Wherever a method is named below, the value is a machine-learned estimate of what it would give, not a calculation or measurement. Some random noise has been added.

The ML-r2SCAN+rVV10 result for the separation energy per unit area (after relaxation, impurity kept on the side that minimizes the energy) of the Os(0001)/YF3(001) (β-YF3 structure) interface after the addition of F at 0.43 monolayer coverage (remark: this method failed a lab check: a work of adhesion's change between two substrates) is about 1.2 J/m².
ML-r2SCAN | the TiAl(101)/Al-ended Ti2AlN(0001) (211 MAX structure) stack with 9.3 F atoms per square nanometre between the layers (remark: not checked against measurements) | relaxed film-substrate work of separation | 0.5 J/m2
Note that the ML-r2SCAN segregation energy (minimum dopant energy over interface sites minus its energy within the semiconductor) for the Sb-on-Si substitution at the interface between HfGe2 and Si(110) (remark: an idealized interface) is -1.25 eV.
The ML-r2SCAN number for the relaxed adhesion energy (work per area to split the interface, minimized over which surface keeps the impurity) of Zn(0001) on W2C(101) (ζ-Fe2N structure) with B at 1/4 monolayer coverage trapped beneath the film (remark: not checked against measurements) is 1.0 J/m².
The ML-HSE06 complex binding energy (sum of the two neutral formation energies minus that of the neutral pair) for one Ta atom in an interstitial position paired with a single B atom replacing Ge at nearest-neighbour distance in Ge (Fd-3m) is 1.67 eV.
ML-r2SCAN | a layer of Cu(001) on a substrate of NiSi(011) (MnP structure) with an amount of O equivalent to 0.20 ML sandwiched between them (remark: not checked against measurements) | interfacial work of separation (both surfaces relaxed, impurity retained by the one that binds it more strongly) | 2.0 J/m2
Property: segregation energy (final minus initial energy as the dopant leaves the semiconductor interior for the best interface site); system: Pt at an interstitial site where Ni3Ge meets Ge(111) (remark: an idealized interface); ML-r2SCAN value: -1.0 eV.
For the B interstitial trapped by a cluster of one Al substituted next to a vacancy in germanium (remark: all defects neutral), the interstitial trapping energy expected from ML-HSE06 is 5.0 eV.
Q: What is the ML-HSE06 neutral binding energy (referenced to the two isolated neutral defects, positive if pairing is favoured) for Ca substituting for Ge and a substitutional Ca atom side by side in germanium? A: 2.38 eV.
Note on P at a site normally held by As and Ru substituting for Ga side by side in zinc-blende GaAs: neutral-state binding energy with ML-HSE06 is 0.47 eV.
